Estimates, from a fitted model

Columns: ML-estimated energy of formation [eV/at.]; ML-estimated incompressibility [GPa]; ML-estimated Hill shear modulus [GPa]; ML-estimated thermal conductivity [W/(m K)]; ML-estimated Debye temperature [kelvin]
HfV3 -0.06, 130, 34.3, 13, 250
BaNd2Zn13Cu4 -0.27, 74, 35.3, 20, 289
F6K2RbTb -3.54, 32.7, 16.1, 1.5, 267
PbTeO4 -1.23, 78, 34.7, 2.0, 274
Ba6O17W4 -2.88, 76, 28.6, 1.9, 255
Na4AlTlSe5 -1.03, 23.1, 10.2, 0.53, 180
Cs2RbDyBr6 -2.17, 13.4, 6.8, 0.50, 123
Dy2H5 -0.67, 85, 54, 24, 411